# Machine-learning estimates for known or invented materials (not simulated directly)

According to ML-r²SCAN, trigonal B$_2$Fe$_6$MgO$_{12}$Ta (P-31m) has a modulus of rigidity (G) of 56 GPa.
At the ML-r2SCAN with HSE06's shift level, melt-quenched amorphous 83.7SiO$_2$·14Y$_2$O$_3$·2.3Sc$_2$O$_3$ (remark: a learned potential made the glass; this method failed a lab check) shows an estimated E$_{Tauc}$ of 6.51 eV.
According to ML-r2SCAN+rVV10, rhombohedral KLuMg$_6$S$_8$ (R-3m) (evaluated at temperature T = 300 K) has an isotopically pure lattice thermal conductivity of 10.6 W/(m·K).
According to an ML model of the study of adsorption in HSE06 (starting from r2SCAN+D4's structures), the (100) surface of monoclinic Ag$_2$MgSr$_2$ (Cm) has a ΔE$_{ads}$(CO) at the HSE06 level of -0.86 eV.
At the ML-r2SCAN+rVV10 with HSE06 band edges level, ML arsenene contacted by VN(100) (remark: this method failed a lab check) shows an E$_c$ − E$_F$ at the interface of 0.35 eV.
According to ML-HSE06 + SOC, the CdSe/Zn$_{0.1875}$Cd$_{0.8125}$Se$_{0.125}$Te$_{0.875}$ heterojunction, (001) orientation, at the in-plane lattice constant of ZnTe (remark: this method failed a lab check) has a valence band discontinuity ΔE$_v$ (positive if higher in CdSe) of -0.86 eV.
At the ML-r²SCAN level, rhombohedral Al$_7$Ga$_2$Sc$_3$ (R-3m) shows a ħω_p of 3.92 eV.
According to ML-r2SCAN+rVV10, the (001) surface of LiInGe2O6 (C2/c) (from the bulk band edges) has an ionisation energy of 7.77 eV.
At the ML-r2SCAN+rVV10 level, monoclinic As$_2$Pb$_9$S$_6$Se$_6$Si$_3$ (P2$_1$/c) shows a CBM effective mass of 0.41 m_0.
According to ML-r2SCAN+rVV10, the (11-21) surface of NiAs-type IrSb has an electron work function of 4.87 eV.
According to ML-r2SCAN+rVV10 on a learned potential's paths, migration of the N vacancy in rhombohedral CN$_7$ (R-3m) (path: the easiest) has an E$_m$ of 0.65 eV.
According to ML-r²SCAN, crystalline NbTiC2 on amorphous HfSiO4 (remark: a learned potential made the glass; this method failed a lab check) has a gate electrode EWF of 4.40 eV.
At the ML-HSE06 level, triclinic Br$_{24}$Ga$_2$Hg$_3$Ta$_2$Tl$_2$ (P1) shows an estimated electronic band gap of 3.03 eV.
At the ML-r²SCAN level, hexagonal Ge$_2$MnRe (P6$_3$/mmc) shows a ΔH$_f$ of 0.05 eV per atom.
At the ML-r2SCAN+rVV10 level, monoclinic C$_{13}$H$_9$CoN$_5$O$_5$ (C2/c) shows a CBM effective mass of 9.0 m_0.
At the ML-HSE06 level, a Sb dopant on a Sn site in trigonal SSeSn (P3m1) (remark: further charges may be stable) shows a charge-state transition level (-/0) referenced to the VBM of 1.36 eV.